At the ML-DFT-r2SCAN level, the (010) facet of SrLa2F8 [Cm] (from the bulk band edges) shows an ionization energy of 8.43 eV. At the ML-DFT-HSE06 level, the (110) surface of In7AlP8 [F-43m] (from the bulk band edges) shows an ionization energy of 5.65 eV. According to ML-DFT-r2SCAN, the (11-20) facet of Mg2ZrCdO5 [R-3m] (from the bulk band edges) has an ionization energy of 5.62 eV. At the ML-r2SCAN+rVV10 level, the (110) facet of Ba3CaSe4 [P4/mmm] (from the bulk band edges) shows an ionization energy of 4.58 eV. At the ML-DFT-HSE06 level, the (011) facet of AgSiS [Pnma] (from the bulk band edges) shows an ionization energy of 5.45 eV. According to ML-r2SCAN+U, the (001) facet of Ga2InIrO6 [C2/c] (from the bulk band edges) has an ionization energy of 5.72 eV. At the ML-DFT-r2SCAN level, the (0001) surface of TlAg2GaF6 [R-3] (from the bulk band edges) shows an ionization energy of 5.92 eV. According to ML-DFT-r2SCAN, the (100) facet of KHf2H2F11 [P-1] (from the bulk band edges) has an ionization energy of 10.11 eV.